Estimated by a model fitted to DFT

Fm-3m HfC(100) on Im-3m Mo(110) / ML-predicted r2SCAN+rVV10 / ideal work of separation (W<sub>sep</sub>) 3.55 J m⁻²
ThNi<sub>2</sub>(10-10) on top of Zr<sub>5</sub>Si<sub>3</sub>(10-10) / ML-predicted r2SCAN+rVV10 / ideal work of separation (W<sub>sep</sub>) 4.37 J m⁻²
R-3m Ti8C5(01-12) on Fm-3m Ca(100) / ML-predicted r2SCAN+rVV10 / ideal work of separation (W<sub>sep</sub>) 1.42 J m⁻²
SiC<sub>2</sub>N<sub>4</sub>(110) on top of sodium chloride (110) / ML-predicted r2SCAN+rVV10 / ideal work of separation (W<sub>sep</sub>) 0.43 J m⁻²
bismuth oxytelluride (101) on top of La<sub>4</sub>O<sub>4</sub>Se<sub>3</sub>(100) / ML-predicted r2SCAN+rVV10 / ideal work of separation (W<sub>sep</sub>) 0.73 J m⁻²
Cu<sub>3</sub>Au(111) on top of dititanium carbide (111) / ML-predicted r2SCAN+rVV10 / ideal work of separation (W<sub>sep</sub>) 4.12 J m⁻²
SrMg<sub>2</sub>Sb<sub>2</sub>(0001) on top of tetragonal lead titanate (100) / ML-predicted r2SCAN+rVV10 / ideal work of separation (W<sub>sep</sub>) 1.34 J m⁻²
cubic lead titanate (110) on top of lithium zinc nitride (110) / ML-predicted r2SCAN+rVV10 / ideal work of separation (W<sub>sep</sub>) 1.54 J m⁻²
P6/mmm YGa2(10-11) on I4/mmm WSi2(101) / ML-predicted r2SCAN+rVV10 / ideal work of separation (W<sub>sep</sub>) 2.32 J m⁻²
Nb<sub>4</sub>O<sub>5</sub>(100) on top of molybdenum digermanide (001) / ML-predicted r2SCAN+rVV10 / ideal work of separation (W<sub>sep</sub>) 2.98 J m⁻²
gadolinium antimonide (100) on top of HgCdTe<sub>2</sub>(112) [zincblende (110)] / ML-predicted r2SCAN+rVV10 (remark: this method failed a lab check: work of separation) / ideal work of separation (W<sub>sep</sub>) 0.67 J m⁻²
Pnma PtSi(101) on Fd-3m Ge(110) / ML-predicted r2SCAN+rVV10 (remark: this method failed a lab check: work of separation) / ideal work of separation (W<sub>sep</sub>) 2.05 J m⁻²
zinc germanium phosphide (110) on top of Y<sub>3</sub>TaO<sub>7</sub>(100) / ML-predicted r2SCAN+rVV10 / ideal work of separation (W<sub>sep</sub>) 0.94 J m⁻²
C2/m Pt3Si(11-1) on Fm-3m Pt(111) / ML-predicted r2SCAN+rVV10 / ideal work of separation (W<sub>sep</sub>) 3.86 J m⁻²
C2/m NbSb2(001) on Pm-3m Sr3BiN(110) / ML-predicted r2SCAN+rVV10 (remark: this method failed a lab check: work of separation) / ideal work of separation (W<sub>sep</sub>) 1.05 J m⁻²
Im-3m Cr(111) on Pnma NiSi(001) / ML-predicted r2SCAN+rVV10 / ideal work of separation (W<sub>sep</sub>) 3.97 J m⁻²